Predictions of a model fitted to DFT (not first-principles results)

Ba2YGaTe5 (space group Cmc21) / ML-DFT (r2SCAN) / mean electron mass: 0.231 electron masses
rhombohedral Sr$_3$B$_2$S$_6$ (space group R$\bar{3}$c, No. 167) / ML-DFT (r2SCAN) / mean electron mass: 2.62 electron masses
triclinic K$_7$Sr$_8$AgI$_{21}$Br$_3$ (space group P1, No. 1) / ML-r2SCAN+rVV10 / mean electron mass: 0.50 electron masses
Li6Si2S7 (space group C2/c) / ML-r2SCAN+rVV10 / mean electron mass: 0.92 electron masses
orthorhombic NaLiHgO$_2$ (space group Cccm, No. 66) / ML-DFT (r2SCAN) / mean electron mass: 0.85 electron masses
trigonal LaRuSbO$_6$ (space group P312, No. 149) / ML-DFT (r2SCAN) / mean electron mass: 8.3 electron masses
Na5Eu4Si4O16F (space group I-4) / ML-r2SCAN+rVV10 / mean electron mass: 28 electron masses
rhombohedral BaRa$_2$Sr$_2$GeSe$_6$ (space group R3c, No. 161) / ML-r2SCAN+rVV10 / mean electron mass: 0.72 electron masses
tetragonal ordered Mg$_{0.5}$Cd$_{0.5}$Te (space group P$\bar{4}$m2, No. 115) / ML-DFT (r2SCAN) / mean electron mass: 0.161 electron masses
triclinic As$_2$H$_{30}$C$_{29}$O$_{11}$ (space group P$\bar{1}$, No. 2) / ML-r2SCAN+rVV10 / mean electron mass: 9.6 electron masses
triclinic C$_{17}$H$_{13}$FClNO (space group P$\bar{1}$, No. 2) / ML-r2SCAN+rVV10 / mean electron mass: 7.0 electron masses
cubic Ra$_2$PdHfO$_6$ (space group Fm$\bar{3}$m, No. 225) / ML-DFT (r2SCAN) / mean electron mass: 0.51 electron masses